compound & symmetry & theory & remark & highest Γ-point phonon frequency [cm-1] \\
\hline
orthorhombic BiAgLa5SbO13 & Cmcm & ML-r2SCAN & without LO-TO splitting & 668 \\